Formula & Symmetry & Functional & Result \\
\hline
MgMnCo2PbO7 & P-62m & ML-HSE06 & high-frequency dielectric constant 6.19 \\
beta-lithium arsenate & - & ML-r2SCAN & high-frequency dielectric constant 2.66 \\
Cs$_2$In$_4$O$_7$ & P$\bar{3}$1m & ML-r2SCAN & electronic contribution to the dielectric constant from r2SCAN 3.94 \\
Na$_3$InCr$_2$Se$_6$ & C2/m & ML-HSE06 & high-frequency dielectric constant 7.23 \\
KUSb6BrO18 & P21/m & ML-HSE06 & high-frequency dielectric constant 3.53 \\
VGa$_6$Mo$_3$PO$_{20}$ & C2 & ML-r2SCAN and HSE06 & high-frequency dielectric constant 4.13 \\
Ba$_3$Zn$_6$Sn$_2$O$_{13}$ & P3m1 & ML-r2SCAN and r2SCAN+rVV10 & high-frequency dielectric constant 3.96 \\
Cs$_2$Ag$_4$AsPSe$_8$ & Pc & ML-r2SCAN & electronic contribution to the dielectric constant from r2SCAN 6.37 \\
SrLi$_2$SnO$_4$ & I222 & ML-HSE06 & high-frequency dielectric constant 3.17 \\
BaNdCuS3 & P1 & ML-r2SCAN & electronic contribution to the dielectric constant from r2SCAN 6.35 \\
La$_3$GaPbS$_2$O$_6$ & I$\bar{4}$m2 & ML-r2SCAN & high-frequency dielectric constant 5.88 \\
YSc$_4$CrN$_7$ & P1 & ML-r2SCAN & high-frequency dielectric constant 11.4 \\